Compound; Functional; Vertical distance across the interface [Å]
K(110) coating on X2 oxyorthosilicate-structured Y2SiO5(001); ML-r2SCAN+rVV10; 2.1
Zr(0001) coating on rock salt-structured TaC(001); ML-r2SCAN+rVV10; 2.0
Sn(100) coating on rutile-structured MgF2(101); ML-r2SCAN+rVV10; 2.9
Pt(001) coating on tugarinovite-structured MoO2(100); ML-r2SCAN+rVV10; 1.8